Estimates for ideal, clean interfaces

Pd3Sn (111) on top of BeO (11-20) by estimated r2SCAN+rVV10 (remark: this method failed a lab check: work of separation) => work of separation 0.6 J/m²
tetragonal HfO2 (100) on top of CaSnF6 (11-20) by estimated r2SCAN+rVV10 => work of separation 1.1 J/m²
Sr (111) in contact with SrSnO3 (001) (orthorhombic perovskite structure) by estimated r2SCAN+rVV10 (remark: this method failed a lab check: a work of adhesion's change between two substrates) => work of separation 2.4 J/m²
Nb4AlC3 (0001) on top of Ba4Sb2O (001) by estimated r2SCAN+rVV10 (remark: this method failed a lab check: work of separation) => work of separation 1.4 J/m²
Ni5Ge3 (110) on top of HfIr3 (111) by estimated r2SCAN+rVV10 => work of separation 3.8 J/m²
TiB2 (0001) on top of AgGaSe2 (103) by estimated r2SCAN+rVV10 (remark: this method failed a lab check: work of separation) => work of separation 3.3 J/m²
Mn2Au (001) on top of SrTiO3 (110) by estimated r2SCAN+rVV10 (remark: this method failed a lab check: work of separation) => work of separation 1.7 J/m²
R3m GeTe(11-20) on R-3m BaGeF6(01-12) by estimated r2SCAN+rVV10 => work of separation 0.3 J/m²